However they are worded, all statements below give machine-learned estimates of the named method's results, not calculations or measurements. Some random noise has been added.

Surrogate HSE06 | the defect in Si made by adding the Ru_i defect to a vacancy whose nearest neighbours include two Ge (remark: all defects neutral) | incremental interstitial binding energy | 4.11 eV
The binding energy (neutral pair relative to its separate neutral parts, positive if bound) obtained with surrogate HSE06 for one Zn atom in an interstitial position and interstitial Mo on neighbouring sites in In0.5Ga0.5As, with In and Ga in alternate (001) planes (the real alloy is mostly random) is 0.88 eV.
According to surrogate r2SCAN, the interfacial work of separation (both surfaces relaxed, impurity retained by the one that binds it more strongly) for Au(111) deposited over 8.3e14 S atoms per square centimetre on O-ended delafossite-type PtCoO2(0001) (remark: not checked against measurements) equals about 0.60 J/m².
For the binding energy for the nearest-neighbour pair of Se at a site normally held by O and the Ti_i defect in wurtzite BeO (remark: all defects neutral), the surrogate HSE06 value is 0.00 eV.
